| Crystal | Symmetry | Case | Functional | Remark | Result |
|---|---|---|---|---|---|
| Zn2GeTe4 | I-4, #82 | - | ML-r2SCAN+rVV10 | - | shear modulus μ 22.3 GPa |
| Ga6Pd6Lu | P1, #1 | - | ML-r²SCAN | - | shear modulus μ 47.1 GPa |
| RhF3 (11-20) [R-3c]/InPS4 (100) [I-4] interface | - | - | ML-r2SCAN+rVV10 with HSE06 band edges | - | valence-band edge of RhF3 above that of InPS4 -0.63 eV |
| In2BaTe2 | P2/m, #10 | - | ML-r²SCAN | - | isotopically pure average lattice thermal conductivity at 300 K (r2SCAN, BTE) 0.72 W m-1 K-1 |
| amorphous Sn36W27Se37 (at.%) | - | - | ML-r2SCAN+rVV10 | a learned potential made the glass | Young's modulus E 46.1 GPa |
| AuSn4 (010) [Ccce] on top of Al2O3 (100) [C2/m] | - | - | ML-r2SCAN+rVV10 with HSE06 band edges | this method failed a lab check | n-type barrier height 2.77 eV |
| SmOBr | P4/nmm | - | ML-r²SCAN | - | hole effective mass 1.59 mₑ |
| amorphous GaO0.91N0.39 | - | - | ML-r2SCAN with HSE06's shift | a learned potential made the glass; this method failed a lab check | predicted Tauc gap energy ET 2.83 eV |
| amorphous (SiO2)0.753(Y2O3)0.176(MgO)0.071 | - | - | ML-HSE06 | a learned potential made the glass | predicted Eg (with band tails) 5.78 eV |
| Ni4Co | I4/m, #87 | - | ML-r2SCAN, quasi-harmonic to first order | - | average linear CTE at 300 K (r2SCAN) 11.0 ppm/K |
| TiSi2 (010) [Cmcm] on top of SrCaGe (001) [Pnma] | - | - | ML-r2SCAN+rVV10 with HSE06 band edges | this method failed a lab check | n-type barrier height 0.57 eV |
| BiY3O6 | Ibca, #73 | - | ML-r²SCAN | - | E_form -3.20 eV/atom |
| amorphous Sb19Te81 (at.%) | - | - | an ML model of a learned potential | - | mass density (ρ) 6.07 g/cm^3 |
| AlGa2AuSr | Imm2, #44 | - | ML-r²SCAN | - | B0 71 GPa |
| GeTe2 | Pbcn, #60 | neutral missing germanium atom, germanium chemical potential at its upper limit | ML-r²SCAN | - | E_form 0.89 eV |
| Ti3Hf in contact with amorphous ZrO2, with 7 interfacial O atoms per nm² | - | - | ML-r²SCAN | a learned potential made the glass; this method failed a lab check | effective work function 3.60 eV |